Properties predicted by machine learning for possibly hypothetical materials (not simulated directly):

tetragonal Zr2Pd2Sb (P4/mbm)
functional: ML-DFT-r2SCAN
bulk modulus B0: 140 GPa